Approximate values from a learned model for materials that may not exist

Compound, Symmetry, System, Functional, Result
K₂Pd₃S₄, Fmmm, (010) facet, ML-DFT (r2SCAN), valence band maximum below the vacuum level 4.08 eV
Zn4Au3In, P4/mmm, (112) surface, an ML model of the study of adsorption in HSE06+D4 (starting from r2SCAN's structures), HSE06-D4 adsorption energy of NH₃ -0.68 eV